ML estimates for real and hypothetical materials

At the ML-r2SCAN meta-GGA level, Nb8La23Y (space group P4/mmm) shows a modulus of rigidity of 17.2 GPa.
At the ML-r2SCAN meta-GGA level, CdLa3O2 (space group #12) shows a modulus of rigidity of 24.9 GPa.
According to ML-r2SCAN meta-GGA, Zr4Si4Li2SeTe (space group #129) has a modulus of rigidity of 55 GPa.
According to ML-r2SCAN meta-GGA, CdAg2GeS4 (space group #33) has a modulus of rigidity of 14.9 GPa.
According to ML-r2SCAN meta-GGA, Be2Pd3Li3 (space group #6) has a modulus of rigidity of 34.0 GPa.
According to ML-DFT-LDA, TlGeTe2 (space group #166) has a modulus of rigidity of 19.2 GPa.
At the ML-r2SCAN meta-GGA level, Zr6C3N2 (space group C2/m) shows a modulus of rigidity of 145 GPa.
At the ML-r2SCAN+rVV10 level, PbGe7O16 (space group #71) shows a modulus of rigidity of 129 GPa.